A fitted model's guesses for possibly hypothetical materials:

At the ML-hybrid DFT (HSE06) level, Al on Zn's site in CdZn3Te4 in P-43m (remark: further charges may be stable) shows a charge-state transition level (+1/0) referenced to the VBM of 2.0 eV. At the ML-hybrid DFT (HSE06) level, interstitial Se in Mg4BeSe5 in I-4 (remark: further charges may be stable) shows a charge-state transition level (+1/0) referenced to the VBM of 0.6 eV. At the ML-r²SCAN with HSE06 band edges level, Zn-site Cr in Ba3 O12 Sr1 W2 Zn2 in R3m, No. 160 (remark: further charges may be stable) shows a charge-state transition level (+1/0) referenced to the VBM of 3.7 eV. According to ML-r²SCAN with HSE06 band edges, a Se self-interstitial in Ba2 Cr3 Se22 Y9 in Pc, No. 7 (remark: further charges may be stable) has a charge-state transition level (+1/0) referenced to the VBM of 0.3 eV. At the ML-r²SCAN with HSE06 band edges level, S-site F in N1 O1 S2 Sc3 in C2/m, No. 12 (remark: further charges may be stable) shows a charge-state transition level (+1/0) referenced to the VBM of 2.9 eV. According to ML-DD-RSH-CAM, As on Te's site in SrTe2 in C2/c (remark: further charges may be stable) has a charge-state transition level (+1/0) referenced to the VBM of 0.0 eV. At the ML-DD-RSH-CAM level, O-site Cl in Mo2 O9 Sb1 Y1 in C2/c, No. 15 (remark: further charges may be stable) shows a charge-state transition level (+1/0) referenced to the VBM of 3.0 eV. At the ML-hybrid DFT (HSE06) level, In on Cd's site in Mg2HgCdS4 in I-42m (remark: further charges may be stable) shows a charge-state transition level (+1/0) referenced to the VBM of 2.6 eV. According to ML-r²SCAN with HSE06 band edges, O-site Cu in Ba1 O6 Ru1 Te1 in P312, No. 149 (remark: further charges may be stable) has a charge-state transition level (+1/0) referenced to the VBM of 1.2 eV. At the ML-hybrid DFT (HSE06) level, Si-site N in orthorhombic antiperovskite Sr3SiO (remark: further charges may be stable) shows a charge-state transition level (+1/0) referenced to the VBM of 0.4 eV. According to ML-hybrid DFT (HSE06), O-site Ru in Mg1 Mo1 O4 in C2/m, No. 12 (remark: further charges may be stable) has a charge-state transition level (+1/0) referenced to the VBM of 2.9 eV. At the ML-r²SCAN+rVV10 with HSE06 band edges level, an O vacancy in Au1 Ga1 O5 Si1 in Pmma, No. 51 (remark: further charges may be stable) shows a charge-state transition level (+1/0) referenced to the VBM of 1.4 eV. At the ML-hybrid DFT (HSE06) level, an O self-interstitial in As1 Cs1 O3 Sr1 in P3, No. 143 (remark: further charges may be stable) shows a charge-state transition level (+1/0) referenced to the VBM of 0.5 eV. According to ML-DD-RSH-CAM, O-site N in Ca2(C2O4)Y2·2H2O in C2/m, No. 12 (remark: further charges may be stable) has a charge-state transition level (+1/0) referenced to the VBM of 3.4 eV. At the ML-DD-RSH-CAM level, Mg-site Mn in Ag2 Mg1 S4 Sn1 in P-1, No. 2 (remark: further charges may be stable) shows a charge-state transition level (+1/0) referenced to the VBM of 0.2 eV. According to ML-r²SCAN with HSE06 band edges, O-site F in Cd1 Hg1 O2 in R-3m, No. 166 (remark: further charges may be stable) has a charge-state transition level (+1/0) referenced to the VBM of 1.7 eV. According to ML-r²SCAN with HSE06 band edges, O-site F in Mg2 Mn3 O8 in R-3m, No. 166 (remark: further charges may be stable) has a charge-state transition level (+1/0) referenced to the VBM of 2.5 eV. At the ML-r²SCAN with HSE06 band edges level, interstitial O in Li3SbO4 in P2/c (remark: further charges may be stable) shows a charge-state transition level (+1/0) referenced to the VBM of 1.7 eV. At the ML-DD-RSH-CAM level, Ga-site Mn in Ag1 Ga1 S4 Si1 in I-4, No. 82 (remark: further charges may be stable) shows a charge-state transition level (+1/0) referenced to the VBM of 0.2 eV. According to ML-r²SCAN with HSE06 band edges, a Hf self-interstitial in Hf1 O4 Pb2 in I4/mmm, No. 139 (remark: further charges may be stable) has a charge-state transition level (+1/0) referenced to the VBM of 2.9 eV. At the ML-hybrid DFT (HSE06) level, S-site F in Cs1 S3 Ta1 in Pnma, No. 62 (remark: further charges may be stable) shows a charge-state transition level (+1/0) referenced to the VBM of 1.8 eV. According to ML-hybrid DFT (HSE06), S on O's site in CaH2P2O7 in C2/c (remark: further charges may be stable) has a charge-state transition level (+1/0) referenced to the VBM of 1.4 eV. At the ML-r²SCAN+rVV10 with HSE06 band edges level, S vacancy in Ba2As2S6 in P21/c (remark: further charges may be stable) shows a charge-state transition level (+1/0) referenced to the VBM of 0.5 eV. At the ML-r²SCAN with HSE06 band edges level, a Ge-on-Lu antisite in Ge4 Lu2 O11 in C2/c, No. 15 (remark: further charges may be stable) shows a charge-state transition level (+1/0) referenced to the VBM of 3.2 eV. At the ML-r²SCAN with HSE06 band edges level, S on N's site in Li8N2Te in I41md (remark: further charges may be stable) shows a charge-state transition level (+1/0) referenced to the VBM of 3.3 eV. At the ML-r²SCAN with HSE06 band edges level, C-site P in Al2 Be1 C2 in R3m, No. 160 (remark: further charges may be stable) shows a charge-state transition level (+1/0) referenced to the VBM of 1.8 eV. At the ML-r²SCAN with HSE06 band edges level, O-site C in O2 Te1 in Fdd2, No. 43 (remark: further charges may be stable) shows a charge-state transition level (+1/0) referenced to the VBM of 2.2 eV. At the ML-r²SCAN+rVV10 with HSE06 band edges level, a Cd-on-Se antisite in Cd1 Mg1 Se2 in P3m1, No. 156 (remark: further charges may be stable) shows a charge-state transition level (+1/0) referenced to the VBM of 1.8 eV. According to ML-DD-RSH-CAM, Mg-site vanadium in Hg1 Mg2 S3 in Fdd2, No. 43 (remark: further charges may be stable) has a charge-state transition level (+1/0) referenced to the VBM of 2.4 eV. According to ML-DD-RSH-CAM, O-site N in F3 Fe1 Ga4 O6 in P4/mmm, No. 123 (remark: further charges may be stable) has a charge-state transition level (+1/0) referenced to the VBM of 1.5 eV. According to ML-r²SCAN with HSE06 band edges, interstitial H in Cs2 Cu2 Hf1 S2 Te4 in C2, No. 5 (remark: further charges may be stable) has a charge-state transition level (+1/0) referenced to the VBM of 0.7 eV. At the ML-r²SCAN with HSE06 band edges level, Ga-site Mn in Ba1 Ga4 O7 in Pmn2_1, No. 31 (remark: further charges may be stable) shows a charge-state transition level (+1/0) referenced to the VBM of 2.2 eV.